Estimates, from a fitted model

# ML-estimated heat of formation [eV atom⁻¹]; ML-estimated hardness H [GPa]; ML-estimated volume per atom [Å³]; ML-estimated Debye temperature [K]
Al2S, -0.62 3.0 18.57 465
cubic MgEu intermetallic [Pm-3m], -0.15 0.63 33.9 188
Fe2AgTe3Br, -0.26 1.5 26.4 149
cadmium calcium oxide Cd0.26Ca0.74O, -2.80 5.4 13.58 529
Cs2NaNdBr6, -2.17 0.58 37.1 142
LaMn intermetallic, -0.01 1.6 25.8 186
tetragonal europium yttrium oxide Eu4Y2O [I4/mmm], -0.93 1.1 33.1 171
AgCl2 (silver dichloride), -0.47 0.46 23.6 162
Mg1.32Ni0.68SiO4, -2.82 11 9.92 749
gold oxide Au3O, 0.09 1.7 17.17 143
calcium cerium oxide CaCeO3, -3.56 6.8 14.64 452
vanadium fluoride V2F5, -3.17 5.3 12.18 410
Hf4GeS9, -1.55 3.8 21.9 254
Sr6Er1.5Lu0.5Ti4O17, -3.50 9 13.11 481
RbHCl2, -1.54 0.29 26.1 179
GaSeF [P21/m], -1.68 3.0 19.75 253